These calculated values have been blurred a little, so none is exact

{"formula": "HfZrO4", "sg": "Pc", "case": "W on Hf's site next to Y on Hf's site, an ordered alloy", "xc": "approximate HSE06", "charge-state transition level (2-/-) referenced to the VBM [eV]": 4.34}
{"formula": "β-trisilicon tetranitride", "case": "(H(i)–Si(N)) defect complex", "xc": "approximate HSE06", "charge-state transition level (2-/0) referenced to the VBM [eV]": 3.78}
{"formula": "orthorhombic hafnium(IV) oxide", "sg": "Pca21, no. 29", "case": "(Si(Hf)–Sc(Hf)) defect complex", "xc": "approximate HSE06", "remark": "the host may rearrange around Sc_Hf–Si_Hf(+1)", "charge-state transition level (0/+) referenced to the VBM [eV]": 0.24}
{"formula": "monoclinic ZrO2", "sg": "P21/c", "case": "Cl on O's site next to La on Zr's site", "xc": "approximate HSE06", "charge-state transition level (2+/4+) referenced to the VBM [eV]": 0.45}
{"formula": "4H-carborundum", "sg": "P63mc, no. 186", "case": "(F(C)–As(Si)) defect complex", "xc": "approximate HSE06", "charge-state transition level (0/+) referenced to the VBM [eV]": 2.76}
{"formula": "elemental silicon", "case": "(Au(Si)–Al(Si)) defect complex", "xc": "approximate HSE06", "charge-state transition level (2-/-) referenced to the VBM [eV]": 0.71}
{"formula": "quartz (silicon(IV) oxide)", "sg": "P3221, no. 154", "case": "(N(O)–Al(Si)) defect complex", "xc": "approximate HSE06", "charge-state transition level (-/0) referenced to the VBM [eV]": 2.87}
{"formula": "gallium mononitride", "case": "(F(i)–V(Ga)) defect complex", "xc": "approximate HSE06", "remark": "v_Ga–F_i can rearrange into a lower defect", "charge-state transition level (2-/-) referenced to the VBM [eV]": 1.98}